interface of PbZr<sub>0.5</sub>Ti<sub>0.5</sub>O<sub>3</sub> with K<sub>0.5</sub>Na<sub>0.5</sub>Ta<sub>0.5</sub>Nb<sub>0.5</sub>O<sub>3</sub>, strained to SrHfO<sub>3</sub> (001)
functional: an ML model of a dielectric-dependent hybrid + SOC
remark: this method failed a lab check
valence band offset E<sub>v</sub>(PbZr<sub>0.5</sub>Ti<sub>0.5</sub>O<sub>3</sub>) − E<sub>v</sub>(K<sub>0.5</sub>Na<sub>0.5</sub>Ta<sub>0.5</sub>Nb<sub>0.5</sub>O<sub>3</sub>): 0.67 eV

β-Al0.5In0.25Ga1.25O3/β-Al1.5In0.25Ga0.25O3 on β-AlGaO3(−201)
functional: an ML model of a dielectric-dependent hybrid + SOC
remark: this method failed a lab check
valence band offset E<sub>v</sub>(β-Al<sub>0.5</sub>In<sub>0.25</sub>Ga<sub>1.25</sub>O<sub>3</sub>) − E<sub>v</sub>(β-Al<sub>1.5</sub>In<sub>0.25</sub>Ga<sub>0.25</sub>O<sub>3</sub>): 0.35 eV

β-AlGaO3/β-In0.25Ga1.75O3 on β-Al1.25Ga0.75O3(001)
functional: an ML model of a dielectric-dependent hybrid + SOC
remark: this method failed a lab check
valence band offset E<sub>v</sub>(β-AlGaO<sub>3</sub>) − E<sub>v</sub>(β-In<sub>0.25</sub>Ga<sub>1.75</sub>O<sub>3</sub>): -0.19 eV

interface of Sr<sub>0.5</sub>Ca<sub>0.5</sub>SnO<sub>3</sub> with BaTiO<sub>3</sub>, strained to KTa<sub>0.5</sub>Nb<sub>0.5</sub>O<sub>3</sub> (001)
functional: an ML model of a dielectric-dependent hybrid + SOC
remark: this method failed a lab check
valence band offset E<sub>v</sub>(Sr<sub>0.5</sub>Ca<sub>0.5</sub>SnO<sub>3</sub>) − E<sub>v</sub>(BaTiO<sub>3</sub>): -1.06 eV